Learned estimates of DFT results for real and hypothetical materials (not first-principles results):

Q: What does ML-r2SCAN give for amorphous Si3Se97 (remark: a learned potential made the glass)?
A: The static dielectric constant is 7.8.

Task: estimate the ML-r2SCAN result for TaMn8Zn7Co14B4N7 (P4/mmm).
Answer: plasma frequency 2.23 eV

Task: estimate the ML-HSE06 result for monoclinic Th3HfO8 (thorium hafnium oxide) (C2/c).
Answer: estimated band gap 5.95 eV

Q: What does ML-r2SCAN give for winstanleyite (O8Te3Ti) (remark: without LO-TO splitting)?
A: The top optical phonon is 858 cm-1.

Q: What does ML-HSE06+SOC give for the junction between GaAs and Ga0.4375Al0.5625As, (001) orientation, at the in-plane lattice constant of GaAs0.9375Sb0.0625 (remark: this method failed a lab check)?
A: The hole barrier from the first layer into the second is 0.33 eV.

Task: estimate the ML-r2SCAN result for RbLaNb2O7 (Cmm2).
Answer: energy of formation -3.11 eV/atom

Task: estimate the ML-HSE06 result for tetragonal Ga9Lu2O23Sc3V (P4mm).
Answer: estimated band gap 3.42 eV

Task: estimate the ML-r2SCAN+rVV10 result for monoclinic Cr3GeLuSe3Te9 (P2_1/c).
Answer: bulk modulus 36.2 GPa

Task: estimate the ML-HSE06, on the structure from r2SCAN+U result for rhombohedral CrScO3 (chromium scandium oxide) (R3c).
Answer: electronic permittivity 4.63

Q: What does ML-r2SCAN give for monoclinic Pa-Zn compound Pa5Zn (C2/m)?
A: The bulk modulus is 97 GPa.

Task: estimate the ML-r2SCAN with HSE06's shift result for a-Zn0.37Al0.31In0.19Ga0.13O1.315 (remark: a learned potential made the glass; this method failed a lab check).
Answer: estimated Tauc gap 2.96 eV

Task: estimate the ML-r2SCAN+rVV10 result for pyrite-type PdAs2 (110)/rock-salt KH (110) (remark: this method failed a lab check).
Answer: work of separation 1.04 J/m²

Q: What does ML-HSE06 give for the Li vacancy in triclinic ordered Na0.75Li0.25CdAlP2 (P1) (remark: further charges may be stable)?
A: The transition level above valence band (0/-1) is 0.06 eV.

Q: What does ML-r2SCAN give for monoclinic Ca7O32RbReW7 (P2)?
A: The mean electron mass is 12.2 m_e.

Task: estimate the ML-HSE06 result for CaMnCdI6 (P4bm).
Answer: estimated band gap 3.18 eV

Q: What does ML-HSE06+SOC give for the junction between Ge and In0.6875Ga0.3125As0.875P0.125, (001) orientation, at the in-plane lattice constant of Cd0.375Mg0.625S (remark: this method failed a lab check)?
A: The hole barrier from the first layer into the second is 0.47 eV.

Task: estimate the ML-r2SCAN+rVV10 result for a-P8S39Sb21Te32 (remark: a learned potential made the glass).
Answer: Young's modulus 19.2 GPa

Task: estimate the ML-r2SCAN+rVV10 result for tetragonal BaCa3CuSb3Tl2 (P-4m2).
Answer: bulk modulus 40.8 GPa

Task: estimate the ML-r2SCAN with HSE06's shift result for a-ZrHfAlSiOxNy (Zr:Hf:Al:Si = 36:23:22:19, O:N = 93:7) (remark: a learned potential made the glass; this method failed a lab check).
Answer: estimated Tauc gap 4.66 eV

Q: What does ML-r2SCAN give for tetragonal GaN5Zn4 (P4/mmm)?
A: The shear modulus is 61 GPa.

Task: estimate the ML-r2SCAN with HSE06 band edges result for the MoN/diamond (001) interface (remark: this method failed a lab check).
Answer: electron barrier 4.13 eV

Task: estimate the ML-HSE06 result for triclinic Ca2Mg2MnSe5 (calcium magnesium manganese selenide) (P1).
Answer: estimated band gap 3.19 eV

Task: estimate the ML-r2SCAN result for a (010)-oriented surface of monoclinic LaIrC2 (lanthanum iridium carbide) (Cc).
Answer: surface energy 1.50 J/m2

Q: What does ML-HSE06 give for a (011)-oriented surface of monoclinic O2SeSn3Te3 (P2_1/c) (from the bulk band edges)?
A: The ionization energy is 5.53 eV.